Estimates, from a fitted model

# ML-estimated CTE [ppm/°C]; ML-estimated heat of formation [eV/atom]; ML-estimated shear modulus μ [gigapascals]; ML-estimated atomic volume [Å³]
CaAl2(GeO4)2: 4.8 -2.8 35.2 13.6
La₂LiB₆N₃: 9.4 -1.0 91 11.2
Na₂Ge₂O₅: 12.0 -2.0 29.8 13.8
Li3Sn2Br7: 31.8 -1.2 8.4 28
Zr₀.₀₄Hf₀.₉₆C₀.₉₄: 7.1 -1.1 192 12.8
Al₂HgBr₈: 26.1 -1.2 4.97 33
SiAl (space group Pm3̄m): 14.8 0.07 34.3 17.0
BaS₃C: 23.8 -1.1 11.5 24
Sn₅Pt₆: 10.6 -0.57 48.7 19.3
S₂.₉₉Er₀.₀₁Sb₂: 18.8 -0.30 16.3 24
Na₀.₉₄Ti₀.₁₉Ni₀.₈₁O₂: 13.9 -1.7 58 10.3
Ca₂NdSbO₆: 9.3 -3.0 71 13.6
Al₄GeC₄: 7.4 -0.15 105 11.7
Ca₂FeH₆: 15.8 -0.57 47.8 9.7
Pt₄Rh: 9.0 0.03 75 14.8
Re0.96Os0.04O3: 1.2 -1.5 108 13.3